Properties predicted by machine learning for materials that may not exist.

When Ba(CI2)F (P21, no. 4) is calculated with ML-r2SCAN, the low-frequency dielectric constant is 7.5.
When amorphous Zr69Mg31 oxynitride with 60% N is calculated with ML-r2SCAN with HSE06's shift (remark: a learned potential made the glass; this method failed a lab check), the estimated optical band gap E_g from the Tauc plot is 2.95 eV.
We ran ML-r2SCAN on Na7BiZn2HgTeO12 (P2, no. 3) (temperature: 300) and found that its average LTC at 300 K excluding isotope scattering, from r2SCAN Boltzmann transport calculations is 1.80 W m-1 K-1.
When Si57N37H6 glass (density 2.709 g/cm³) is calculated with ML-r2SCAN+rVV10 (remark: a learned potential made the glass), the Young's modulus is 178 GPa.
We ran ML-r2SCAN+rVV10 on monolayer GaSe supported on Ru(11-20) and found that its ideal work of separation (unrelaxed) is 1.56 J/m².
We ran ML-r2SCAN on CoRuSb6 (C2/m, no. 12) and found that its plasma energy ħω_p is 1.57 eV.
When the (107) surface of Mg3NbAl6Ga2Rh4 (I4/mmm) is calculated with ML-PBEsol, the surface energy γ is 1.51 J/m².
We ran ML-r2SCAN+rVV10 with HSE06 band edges on Tm2O2S(01-11) on a ZnO(11-20) substrate (remark: 4f levels left out) and found that its valence band offset of the film with respect to the substrate is 0.82 eV.
We ran ML-HSE06 on erbium-site zirconium in Er2MgSe4 (Fd-3m, no. 227) (remark: further charges may be stable; 4f levels left out) and found that its ε(0/-) − E_v is 2.40 eV.
When AlP0.8125Sb0.1875/In0.5Al0.5P on GaAs(001) is calculated with ML-HSE06 + SOC (remark: this method failed a lab check), the conduction band offset of the second layer with respect to the first layer is 0.31 eV.
When amorphous Si19Ge15Sb11S44Se11 is calculated with ML-HSE06 (remark: a learned potential made the glass), the estimated band gap E_g excluding band-tail states is 2.40 eV.
We ran ML-r2SCAN on Pd3YGa2 (P6/mmm, no. 191) and found that its room-temperature resistivity is 18.6 uOhm cm.
We ran ML-r2SCAN+rVV10 with HSE06 band edges on V(110) in contact with AlN(11−20) and found that its barrier height Φ_Bn is 2.45 eV.
We ran ML-r2SCAN on the (11-20) facet of Sr2IrSi (R3m, no. 160) and found that its vacuum work function is 2.83 eV.
When SrV3P9 (C2221, no. 20) is calculated with ML-r2SCAN, the rigidity modulus is 61 GPa.
We ran ML-r2SCAN with HSE06's shift on amorphous Hf64Al32Zr4 oxide (remark: a learned potential made the glass; this method failed a lab check) and found that its estimated optical band gap E_g from the Tauc plot is 5.57 eV.